Estimated by a model fitted to DFT

## Mo<sub>3</sub>Al<sub>2</sub>C(110)/KMgH<sub>3</sub>(110)
estimated r2SCAN+rVV10 results
remark: this method failed a lab check: work of separation
separation work: 1.59 J m⁻²

## RuB<sub>2</sub>(001)/Li<sub>2</sub>O(111)
estimated r2SCAN+rVV10 results
remark: this method failed a lab check: work of separation
separation work: 1.52 J m⁻²

## YZn(100)/TiRe(100)
estimated r2SCAN+rVV10 results
separation work: 4.11 J m⁻²

## Fd-3m MgCu2(100) on Fm-3m Ir(100)
estimated r2SCAN+rVV10 results
separation work: 4.49 J m⁻²

## TaP(103)/ZnO(10-10)
estimated r2SCAN+rVV10 results
remark: this method failed a lab check: work of separation
separation work: 1.53 J m⁻²

## F-43m VFeSb(110) on Fm-3m Tl2PtCl6(110)
estimated r2SCAN+rVV10 results
separation work: 1.7 J m⁻²

## V<sub>3</sub>Sn(100)/Zr<sub>3</sub>O(10-11)
estimated r2SCAN+rVV10 results
separation work: 3.52 J m⁻²

## CaNb<sub>2</sub>O<sub>4</sub>(010)/Ag<sub>2</sub>SO<sub>4</sub>(001)
estimated r2SCAN+rVV10 results
separation work: 1.41 J m⁻²

## Ti<sub>2</sub>C(110)/Cu<sub>2</sub>ZnSiTe<sub>4</sub>(110)
estimated r2SCAN+rVV10 results
remark: this method failed a lab check: work of separation
separation work: 3.4 J m⁻²

## CoSi(110)/NdPt<sub>2</sub>(110)
estimated r2SCAN+rVV10 results
separation work: 3.21 J m⁻²

## MgCO<sub>3</sub>(10−14) (calcite structure) covered by Cr(110)
estimated r2SCAN+rVV10 results
remark: this method failed a lab check: a work of adhesion's change between two substrates
ideal work of separation (W<sub>sep</sub>): 0.71 J m⁻²

## Al(111)/NbTe<sub>4</sub>(110)
estimated r2SCAN+rVV10 results
separation work: 0.81 J m⁻²

## CaAg(010)/Ta(110)
estimated r2SCAN+rVV10 results
separation work: 2.08 J m⁻²

## AgBr(100)/Th<sub>2</sub>N<sub>2</sub>Te(101)
estimated r2SCAN+rVV10 results
separation work: 1.08 J m⁻²

## rhombohedral LaAlO<sub>3</sub>(11-20)/TiO<sub>2</sub>(101) (I4<sub>1</sub>/amd)
estimated r2SCAN+rVV10 results
separation work: 1.43 J m⁻²

## Mn<sub>2</sub>Au(001)/δ-NbN(100)
estimated r2SCAN+rVV10 results
separation work: 2.38 J m⁻²

## TiRe(110)/Sr<sub>3</sub>SiO(001)
estimated r2SCAN+rVV10 results
remark: this method failed a lab check: work of separation
separation work: 1.59 J m⁻²

## Sc<sub>2</sub>O<sub>2</sub>S(0001)/CaPtO<sub>3</sub>(001)
estimated r2SCAN+rVV10 results
separation work: 1.05 J m⁻²

## Pb(110)/LaMg(110)
estimated r2SCAN+rVV10 results
separation work: 1.66 J m⁻²

## PdCu<sub>3</sub>(110)/Pt(100)
estimated r2SCAN+rVV10 results
separation work: 3.98 J m⁻²

## P63/mmc Ti2AlN(10-10) on I4/mmm In(110)
estimated r2SCAN+rVV10 results
separation work: 1.62 J m⁻²

## Sm(0001)/Ru<sub>7</sub>B<sub>3</sub>(0001)
estimated r2SCAN+rVV10 results
separation work: 4.58 J m⁻²

## Cmcm ZrGe2(001) on P42/mnm IrO2(100)
estimated r2SCAN+rVV10 results
separation work: 3.24 J m⁻²

## Fe<sub>3</sub>C(110)/Li<sub>3</sub>Sb(111)
estimated r2SCAN+rVV10 results
remark: this method failed a lab check: work of separation
separation work: 1.54 J m⁻²